All values below are estimates from a machine-learned model of what the named method would give, not calculations or measurements. Some random noise has been added.

With the ML-predicted HSE06 functional, the neutral-pair binding energy (positive when the pair is more stable than its separate neutral parts) for a single Pd interstitial in the first coordination shell of the Zr_i defect in SiGe, ordered as zinc blende (the real alloy is random) works out to about 1.54 eV.
Here the work of separation (relaxed separated slabs minus the joined interface, per unit area, with the impurity on its preferred side) for β-YF3-type YF3(001) covered first with C at an areal density of 8.0 nm^-2 and then with Ti(0001) (remark: this method failed a lab check: a work of adhesion's change between two substrates) is given by ML-predicted r2SCAN+rVV10 as 1.8 J/m2.
The ML-predicted r2SCAN number for the work of adhesion (energy per area to part the interface into relaxed surfaces, leaving the impurity where the energy is lower) of Ti-ended TiB2(0001) (aluminium diboride structure) coated with NiAl(110), with 3.4e14 atoms/cm² of B at the boundary (remark: not checked against measurements) is 3.6 J/m².
Question: For In occupying one Ge site as a nearest neighbour of the Zr-on-Ge substitution in SiGe, what is the pair binding strength (energy by which the neutral pair lies below its separate neutral constituents) in ML-predicted HSE06? Answer: about 0.5 eV.
For reference, the ML-predicted r2SCAN+rVV10 relaxed separation energy per unit area for a film of Au(111) on TaSi2(10-11) (C40 structure) with an amount of Cl equivalent to 0.40 ML at the interface (remark: this method has passed no lab check, and failed one on pairs that react) is 0.5 J/m².
The value we adopt for the ML-predicted r2SCAN+rVV10 relaxed film-substrate work of separation of the Tl(0001)/W2C(101) (ζ-Fe2N structure) stack with B at a coverage of 0.46 ML between the layers (remark: this method has passed no lab check, and failed one on pairs that react) is about 1.38 J/m2.
What does ML-predicted HSE06 give for the pair binding energy (neutral charge states, negative if unbound) of an extra S atom between lattice sites in the first coordination shell of substitutional N on the O site in rock-salt MgO? 0.2 eV.
For a system consisting of an interstitial Au atom trapped by a monovacancy with one Bi substituted in its first shell in Si (Fd-3m), the ML-predicted HSE06 sequential binding energy (energy with which the preformed neutral cluster holds one further neutral interstitial) is about 4.3 eV.
The table lists the ML-predicted HSE06 pairwise binding energy for a single Co interstitial adjacent to the Nb-on-Si substitution in Si (Fd-3m) (remark: all defects neutral) as about 1.57 eV.
This section concerns a monovacancy with two Mg substituted in its first shell in Si after capturing an extra W atom between lattice sites (remark: all defects neutral), whose interstitial-to-cluster binding energy in ML-predicted HSE06 is 3.2 eV.
For a single F interstitial at the boundary between SiGe(001) and a film of Ti3Rh5 (relaxed from COD 1523696) (remark: an idealized interface), ML-predicted r2SCAN gives the bulk-to-interface transfer energy (dopant energy at the best interface site minus that in the semiconductor) as -1.45 eV.
Note that the ML-predicted HSE06 neutral-pair binding energy for the V_Se defect and S occupying one Se site side by side in monolayer WSe2 is about 1.0 eV.
The interface segregation energy (lowest-energy interface site minus semiconductor bulk site) obtained with ML-predicted r2SCAN for N substituting for Ge at the buried interface of Lu3Si5-covered Ge(111) (remark: an idealized interface) is -4.01 eV.
In ML-predicted HSE06, the defect-pair binding energy associated with the Nb_Be substitutional defect paired with one O atom in an interstitial position at nearest-neighbour distance in wurtzite BeO (remark: all defects neutral) is 5.5 eV.
What does ML-predicted HSE06 give for the binding energy of a single Zr interstitial paired with one Pt atom in an interstitial position at nearest-neighbour distance in Y2O3 (Ia-3) (remark: all defects neutral)? 2.64 eV.
The segregation energy per atom (most stable interface position minus a position inside the semiconductor) for an extra Pt atom between lattice sites at the interface that Ge(001) forms with NiSi2 (fluorite type) (remark: an idealized interface), according to ML-predicted r2SCAN, is -1.96 eV.
[ML-predicted r2SCAN] The interfacial dopant segregation energy for one Hf atom in an interstitial position at an interface site in the V3Sn/Si(110) stack (remark: an idealized interface) is -2.9 eV.
Q: What is the ML-predicted r2SCAN interface segregation energy for substitutional B on the Ge site at the interface of La (fcc) on Ge(110) (remark: an idealized interface)? A: -0.68 eV.
